Surrogate-model predictions

We ran ML-estimated r²SCAN+rVV10 on I41/a HfGeO4(001) on Pnma LaInO3(100) and found that its work of separation is 1.47 J/m².
We ran ML-estimated r²SCAN+rVV10 on the Pd(001)/CrB-structured VB(111) interface (remark: this method has passed no lab check, and failed one on pairs that react) and found that its work of separation is 4.31 J/m².
We ran ML-estimated r²SCAN+rVV10 on cubic PdCu$_3$(100) on top of cubic Ca$_3$SnO(110) (remark: this method failed a lab check: work of separation) and found that its work of separation is 1.69 J/m².
We ran ML-estimated r²SCAN+rVV10 on I4/mcm W2B(211) on Pm-3m LaMg(100) and found that its work of separation is 3.24 J/m².
When the Hf(0001)/bismite-structured Bi$_2$O$_3$($\bar{1}$01) interface is calculated with ML-estimated r²SCAN+rVV10 (remark: this method failed a lab check: a work of adhesion's change between two substrates), the work of separation is 3.01 J/m².
When orthorhombic Co$_2$Si(101) on top of hexagonal Tb(10$\bar{1}$0) is calculated with ML-estimated r²SCAN+rVV10, the work of separation is 3.95 J/m².
We ran ML-estimated r²SCAN+rVV10 on rhombohedral SrCN$_2$(01$\bar{1}$2) on top of cubic SiGe(110) and found that its work of separation is 1.23 J/m².
We ran ML-estimated r²SCAN+rVV10 on Im-3m Mo(110) on F-43m ZrCoBi(110) (remark: this method failed a lab check: work of separation) and found that its work of separation is 3.93 J/m².
When hexagonal Hf$_2$S(10$\bar{1}$2) on top of orthorhombic Cu$_3$Ge(001) is calculated with ML-estimated r²SCAN+rVV10, the work of separation is 3.12 J/m².
We ran ML-estimated r²SCAN+rVV10 on hexagonal Ru(0001) on top of cubic SrCl$_2$(111) (remark: this method failed a lab check: work of separation) and found that its work of separation is 0.62 J/m².
We ran ML-estimated r²SCAN+rVV10 on cubic ScAs(100) on top of tetragonal Ta$_2$Se(001) and found that its work of separation is 0.44 J/m².
We ran ML-estimated r²SCAN+rVV10 on cubic NiSi$_2$(110) on top of orthorhombic AgCuS(110) (remark: this method failed a lab check: work of separation) and found that its work of separation is 1.49 J/m².
We ran ML-estimated r²SCAN+rVV10 on the Hf(0001)/Al-terminated 211 MAX-structured Ti$_2$AlN(0001) interface (remark: this method has passed no lab check, and failed one on pairs that react) and found that its work of separation is 3.61 J/m².
We ran ML-estimated r²SCAN+rVV10 on tetragonal IrO$_2$(100) on top of orthorhombic Sr$_2$SnS$_4$(100) (remark: this method failed a lab check: work of separation) and found that its work of separation is 1.1 J/m².
We ran ML-estimated r²SCAN+rVV10 on rhombohedral Pt$_3$Te$_4$(0001) on top of cubic YbHg(111) and found that its work of separation is 1.43 J/m².
When cubic Ge(100) on top of trigonal Pr$_2$O$_2$S(0001) is calculated with ML-estimated r²SCAN+rVV10, the work of separation is 0.79 J/m².
We ran ML-estimated r²SCAN+rVV10 on rhombohedral Ni$_3$Se$_2$(10$\bar{1}$1) on top of orthorhombic PbZrO$_3$(001) (remark: this method failed a lab check: work of separation) and found that its work of separation is 0.9 J/m².
We ran ML-estimated r²SCAN+rVV10 on tetragonal ZnSb$_2$O$_6$(100) on top of cubic AgBr(100) and found that its work of separation is 0.49 J/m².
When hexagonal V$_2$AlC(0001) on top of cubic HoRh(111) is calculated with ML-estimated r²SCAN+rVV10, the work of separation is 4.04 J/m².
When Fm-3m ScS(100) on Im-3m Mo(111) is calculated with ML-estimated r²SCAN+rVV10, the work of separation is 2.51 J/m².
We ran ML-estimated r²SCAN+rVV10 on cubic TiIr$_3$(100) on top of hexagonal Mg(0001) and found that its work of separation is 3.76 J/m².
We ran ML-estimated r²SCAN+rVV10 on P4/nmm ZrSiSe(001) on Fm-3m CoSi2(110) and found that its work of separation is 0.98 J/m².
When cubic NiSi$_2$(111) on top of cubic K$_2$SnCl$_6$(110) is calculated with ML-estimated r²SCAN+rVV10 (remark: this method failed a lab check: work of separation), the work of separation is 0.34 J/m².
When cubic AgBr(100) on top of cubic Li$_2$O(111) is calculated with ML-estimated r²SCAN+rVV10, the work of separation is 0.4 J/m².
We ran ML-estimated r²SCAN+rVV10 on orthorhombic TiSi(210) on top of hexagonal TiSe(10$\bar{1}$0) and found that its work of separation is 1.37 J/m².
We ran ML-estimated r²SCAN+rVV10 on cubic LuS(100) on top of rhombohedral Ba$_2$NF(10$\bar{1}$4) (remark: this method failed a lab check: work of separation) and found that its work of separation is 0.8 J/m².
When hexagonal Co(0001) on top of orthorhombic CsS(010) is calculated with ML-estimated r²SCAN+rVV10 (remark: this method failed a lab check: work of separation), the work of separation is 1.02 J/m².
We ran ML-estimated r²SCAN+rVV10 on hexagonal GaN(11$\bar{2}$0) on top of orthorhombic Bi$_2$GeO$_5$(110) and found that its work of separation is 0.91 J/m².
When hexagonal PtSn(10$\bar{1}$1) on top of hexagonal Mg(0001) is calculated with ML-estimated r²SCAN+rVV10, the work of separation is 2.42 J/m².
We ran ML-estimated r²SCAN+rVV10 on orthorhombic InVO$_4$(010) on top of cubic BP(111)B and found that its work of separation is 1.42 J/m².
When orthorhombic BaCl$_2$(100) on top of cubic BaSe(100) is calculated with ML-estimated r²SCAN+rVV10, the work of separation is 0.49 J/m².
We ran ML-estimated r²SCAN+rVV10 on cubic ThGe(100) on top of monoclinic CoGe(001) and found that its work of separation is 2.93 J/m².